Machine-learning estimates for materials that may not exist (not first-principles results):

* Fe0.64Y0.05Si0.31 metallic glass: ML-r2SCAN meta-GGA (remark: a learned potential made the glass) formation energy -0.15 eV/atom
* amorphous Ag87Al8S5 oxide: ML-r²SCAN+rVV10 (remark: a learned potential made the glass) formation energy -0.84 eV/atom
* a-Te0.85Hf0.15O2: ML-r²SCAN+rVV10 (remark: a learned potential made the glass) formation energy -1.48 eV/atom
* amorphous tellurium aluminum oxynitride (Al/(Te+Al) = 0.19, N/(N+O) = 0.09): ML-r²SCAN+rVV10 (remark: a learned potential made the glass) formation energy -1.36 eV/atom